Surrogate-model predictions

Q: What does ML-predicted r2SCAN+rVV10 give for a L12 NbRh<sub>3</sub>(100)/tetragonal NbPd<sub>3</sub>(001) stack?
A: The work of separation per unit area is 6.28 J/m².

Q: What does ML-predicted r2SCAN+rVV10 give for R-3m MgCN2(01-12) on P63mc ZnO(10-10)?
A: The work of separation per unit area is 1.51 J/m².

Task: estimate the ML-predicted r2SCAN+rVV10 result for a hexagonal CrSb(0001)/tetragonal ZrSiS(001) stack.
Answer: work of separation per unit area 0.98 J/m²

Task: estimate the ML-predicted r2SCAN+rVV10 result for a tetragonal Zr<sub>5</sub>Te<sub>4</sub>(100)/defect chalcopyrite ZnAl<sub>2</sub>Se<sub>4</sub>(100) stack (remark: this method failed a lab check: work of separation).
Answer: work of separation per unit area 0.84 J/m²

Q: What does ML-predicted r2SCAN+rVV10 give for I-4 ZnIn2Te4(001) on F-43m CdS(100)?
A: The work of separation per unit area is 0.79 J/m².

Task: estimate the ML-predicted r2SCAN+rVV10 result for a cubic LuRh<sub>2</sub>(100)/cubic Lu<sub>2</sub>Ti<sub>2</sub>O<sub>7</sub>(100) stack (remark: this method failed a lab check: work of separation).
Answer: work of separation per unit area 2.69 J/m²

Task: estimate the ML-predicted r2SCAN+rVV10 result for a hexagonal TiB<sub>2</sub>(10-12)/rosiaite-type PbSb<sub>2</sub>O<sub>6</sub>(11-20) stack (remark: this method failed a lab check: work of separation).
Answer: work of separation per unit area 3.67 J/m²

Q: What does ML-predicted r2SCAN+rVV10 give for Li(110)/CrB-type YSi(010) (remark: this method has passed no lab check, and failed one on pairs that react)?
A: The interface separation energy is 1.24 J/m².

Q: What does ML-predicted r2SCAN+rVV10 give for Fm-3m Pd(110) on R-3m Pt2Te3(0001)?
A: The work of separation per unit area is 2.02 J/m².

Q: What does ML-predicted r2SCAN+rVV10 give for a γ′-Cu<sub>3</sub>Al(001)/tetragonal GeO<sub>2</sub>(100) stack (remark: this method failed a lab check: work of separation)?
A: The work of separation per unit area is 1.1 J/m².

Task: estimate the ML-predicted r2SCAN+rVV10 result for R-3m B13C2(01-12) on P-3m1 Pr2O2S(01-11) (remark: this method failed a lab check: work of separation).
Answer: work of separation per unit area 1.74 J/m²

Q: What does ML-predicted r2SCAN+rVV10 give for a hexagonal VP(10-10)/hexagonal LaCu<sub>2</sub>(10-10) stack?
A: The work of separation per unit area is 2.66 J/m².

Q: What does ML-predicted r2SCAN+rVV10 give for an orthorhombic PtGe(001)/hexagonal AlB<sub>2</sub>(10-12) stack?
A: The work of separation per unit area is 2 J/m².

Task: estimate the ML-predicted r2SCAN+rVV10 result for a loellingite FeAs<sub>2</sub>(010)/orthorhombic Ba<sub>2</sub>PdF<sub>6</sub>(100) stack.
Answer: work of separation per unit area 0.65 J/m²

Task: estimate the ML-predicted r2SCAN+rVV10 result for a B<sub>27</sub>-TiB(001)/orthorhombic Pt<sub>2</sub>Ge<sub>3</sub>(001) stack.
Answer: work of separation per unit area 3.27 J/m²

Task: estimate the ML-predicted r2SCAN+rVV10 result for Pm-3m Ti3AlN(111) on Fm-3m ScSb(100).
Answer: work of separation per unit area 2.27 J/m²

Task: estimate the ML-predicted r2SCAN+rVV10 result for an orthorhombic K<sub>2</sub>PtS<sub>2</sub>(001)/InSe(0001) [P-6m2] stack.
Answer: work of separation per unit area 0.31 J/m²

Task: estimate the ML-predicted r2SCAN+rVV10 result for Fd-3m Ge(110) on P-3m1 CaZn2As2(10-11).
Answer: work of separation per unit area 0.75 J/m²

Task: estimate the ML-predicted r2SCAN+rVV10 result for P-421c Pd4S(100) on F-43m GaN(110) (remark: this method failed a lab check: work of separation).
Answer: work of separation per unit area 2.29 J/m²

Q: What does ML-predicted r2SCAN+rVV10 give for a hexagonal BN(0001)/rhombohedral BiI<sub>3</sub>(0001) stack?
A: The work of separation per unit area is 0.22 J/m².

Task: estimate the ML-predicted r2SCAN+rVV10 result for a TiSi<sub>2</sub>(001) [Fddd]/rhombohedral Sb<sub>2</sub>Te<sub>2</sub>Se(0001) stack (remark: this method failed a lab check: work of separation).
Answer: work of separation per unit area 0.74 J/m²

Task: estimate the ML-predicted r2SCAN+rVV10 result for an orthorhombic HfSi<sub>2</sub>(010)/cubic LuS(100) stack.
Answer: work of separation per unit area 3.16 J/m²

Task: estimate the ML-predicted r2SCAN+rVV10 result for Fm-3m Co2FeAl(111) on Fm-3m PbTe(111) (remark: this method failed a lab check: work of separation).
Answer: work of separation per unit area 2.2 J/m²

Q: What does ML-predicted r2SCAN+rVV10 give for a tetragonal VNi<sub>3</sub>(001)/cubic LaNi<sub>2</sub>(110) stack?
A: The work of separation per unit area is 3.82 J/m².

Task: estimate the ML-predicted r2SCAN+rVV10 result for cubic LaH2(111) grown on cubic Rb2PtCl6(111) (remark: this method failed a lab check: work of separation).
Answer: work of separation per unit area 2.06 J/m²

Q: What does ML-predicted r2SCAN+rVV10 give for a hexagonal Zr(0001)/monoclinic Ag<sub>2</sub>SiS<sub>3</sub>(001) stack (remark: this method failed a lab check: work of separation)?
A: The work of separation per unit area is 2.16 J/m².

Task: estimate the ML-predicted r2SCAN+rVV10 result for a fcc Ag(111)/fcc Cu(100) stack.
Answer: work of separation per unit area 2.79 J/m²

Task: estimate the ML-predicted r2SCAN+rVV10 result for an orthorhombic CaAg(001)/cubic MgAl<sub>2</sub>O<sub>4</sub>(110) stack (remark: this method failed a lab check: work of separation).
Answer: work of separation per unit area 1.25 J/m²

Task: estimate the ML-predicted r2SCAN+rVV10 result for F-43m TiPtGe(110) on F-43m InAs(100).
Answer: work of separation per unit area 2.34 J/m²

Task: estimate the ML-predicted r2SCAN+rVV10 result for a cubic Co<sub>2</sub>MnSi(110)/AlB2-type YbSi<sub>2</sub>(11-21) stack.
Answer: work of separation per unit area 3.07 J/m²

Q: What does ML-predicted r2SCAN+rVV10 give for P4/mmm FePt(001) on Pnma Ni2Si(101)?
A: The work of separation per unit area is 4.4 J/m².

Q: What does ML-predicted r2SCAN+rVV10 give for P41212 Ti5Si4(001) on P3121 BiPO4(10-10) (remark: this method failed a lab check: work of separation)?
A: The work of separation per unit area is 2.6 J/m².